Surrogate-model predictions for real and hypothetical materials (not first-principles results).

Crystal  Space group  System  Method  Remark  Result
GdFe3CuAg3O9  P222_1  -  ML-r2SCAN+U  -  distance to the next valence band of its spin 0.028 eV
SnTeS3  Pnma  -  ML-r2SCAN+rVV10  -  vibrational free energy (50 K) 29.1 meV/atom
AuIn2Se  R-3m  -  ML-r²SCAN  -  permittivity at 633 nm (ε2) 21.1
CaScSi  P-6m2  -  ML-r²SCAN  -  vibrational free energy (298 K) -11 meV/atom
Rb2MgSe2  Ibam  -  ML-r2SCAN+rVV10 shifted to the HSE06 gap  -  efficiency of an ideal solar cell 0.5 μm thick by direct absorption 1.0 %
RaWO4  I4_1/a  missing O atom, defect formation energy minimized over growth conditions  ML-r2SCAN with HSE06 band edges  further charges may be stable  formation energy with Fermi level at valence band top (charge -1) 7.56 eV
HfZr4Ru5  P4/mmm  -  ML-r²SCAN  -  formation energy with spin-orbit coupling -0.75 eV/atom
Sc8Ga7FeIrRh5  P4/mmm  -  ML-r²SCAN  -  width of hyperbolic range 0.000 eV
Ti2VW5  P4/mmm  -  ML-r²SCAN  -  absorption of a small sphere in water (400 to 700 nm) 12.1 μm²/μm³
C4H3KF2O4  C2/c  -  ML-r2SCAN+rVV10  -  transverse sound speed 2.05 km/s
Ra2SrFe2O6  I4/mmm  -  ML-r2SCAN+U  -  highest phonon frequency 625 cm-1
Bi2Te2S  R3m  -  ML-r2SCAN and r2SCAN+rVV10  -  ionic permittivity 71